Learned estimates of DFT results for materials that may not exist

compound & method & remark & work of separation [J/m²] \\
\hline
R-3m MgB9N(10-11) on P63mc CdSe(0001)A & ML-r²SCAN+rVV10 & this method failed a lab check & 1.50 \\